# A fitted model's guesses for possibly hypothetical materials (not first-principles results)

* Ba3Sm4O9 (barium samarium oxide) [R3, #146]: ML-hybrid DFT (HSE06) ion-clamped dielectric constant 3.76
* LiScNpS4 (lithium scandium neptunium sulfide) [Imma, #74]: ML-hybrid DFT (HSE06) ion-clamped dielectric constant 5.35
* ordered Mg0.6Zn0.2Cd0.2S [C2, #5]: ML-hybrid DFT (HSE06) ion-clamped dielectric constant 4.26
* Cd1 Ge1 Sn1 Te4 [Ama2, #40]: ML-DFT (r2SCAN) r2SCAN-calculated ε_inf 11.6
* Mn1 O12 P3 Sr1 Ti1 [Cc, #9]: ML-hybrid DFT (HSE06) ion-clamped dielectric constant 3.19
* InZr3F15 (indium zirconium fluoride) [R-3c, #167]: ML-DFT (r2SCAN) ion-clamped dielectric constant 2.59
* PbRh2O12 (lead rhodium oxide) [P-1, #2]: ML-hybrid DFT (HSE06) ion-clamped dielectric constant 5.43
* Zn2V2O7 (zinc vanadium oxide) [C2/m, #12]: ML-hybrid DFT (HSE06) ion-clamped dielectric constant 4.50